Surrogate-model predictions

trigonal Sc2C(01-11)/cubic BaSe(100) stack by ML-estimated r2SCAN+rVV10 (remark: this method failed a lab check: work of separation) → work of separation W_sep 0.66 J/m2
hexagonal Ti(10-10)/hexagonal Pd2Si(0001) stack by ML-estimated r2SCAN+rVV10 → work of separation W_sep 4.14 J/m2
monoclinic MoO2(010)/trigonal Ta2C(0001) stack by ML-estimated r2SCAN+rVV10 → work of separation W_sep 4.1 J/m2
cubic YPt3(110)/pyrite-type PtAs2(100) stack by ML-estimated r2SCAN+rVV10 (remark: this method failed a lab check: work of separation) → work of separation W_sep 2.98 J/m2
tetragonal NbP(001)/trigonal La2O3(0001) stack by ML-estimated r2SCAN+rVV10 (remark: this method failed a lab check: work of separation) → work of separation W_sep 2.2 J/m2
bcc Na(110)/cubic GaP(100) stack by ML-estimated r2SCAN+rVV10 (remark: this method failed a lab check: work of separation) → work of separation W_sep 1.47 J/m2
La(111) on SiC(110) (zinc blende structure) by ML-estimated r2SCAN+rVV10 (remark: this method failed its lab check) → work of separation W_sep 2.95 J/m2
Fm-3m HfC(100) on F-43m BAs(111)A by ML-estimated r2SCAN+rVV10 (remark: this method failed a lab check: work of separation) → work of separation W_sep 2.2 J/m2
Os(0001) on an Al-ended 312 MAX-structured Ti3AlC2(0001) substrate by ML-estimated r2SCAN+rVV10 (remark: this method has passed no lab check, and failed one on pairs that react) → work of separation W_sep 4.44 J/m2
hexagonal Nb3S4(10-10)/cubic BeS(100) stack by ML-estimated r2SCAN+rVV10 (remark: this method failed a lab check: work of separation) → work of separation W_sep 1.33 J/m2
cubic YbHg(110)/tetragonal TiAl3(112) stack by ML-estimated r2SCAN+rVV10 → work of separation W_sep 2.22 J/m2
hexagonal WC(10-10)/tetragonal ZnGeAs2(100) stack by ML-estimated r2SCAN+rVV10 (remark: this method failed a lab check: work of separation) → work of separation W_sep 1.61 J/m2
fcc Au(111)/tetragonal Nb4O5(100) stack by ML-estimated r2SCAN+rVV10 → work of separation W_sep 2.96 J/m2
hexagonal AgCoO2(0001)/scheelite CaWO4(112) stack by ML-estimated r2SCAN+rVV10 → work of separation W_sep 0.77 J/m2
orthorhombic ScGe2(010)/orthorhombic Zr2Se(100) stack by ML-estimated r2SCAN+rVV10 → work of separation W_sep 2.08 J/m2
fcc Pt(100)/Chevrel-phase Mo3Te4(10-11) stack by ML-estimated r2SCAN+rVV10 → work of separation W_sep 2.06 J/m2